Machine-learning estimates, not calculations

| compound | method | remark | separation work [J/m^2] |
|---|---|---|---|
| orthorhombic SrH₂ (100) covered by α-Pt₂Si (101) | ML-estimated r2SCAN+rVV10 | this method failed a lab check: work of separation | 2.13 |
| orthorhombic Ti₃B₄ (001) covered by orthorhombic BiTi₈O₇ (010) | ML-estimated r2SCAN+rVV10 | - | 2.88 |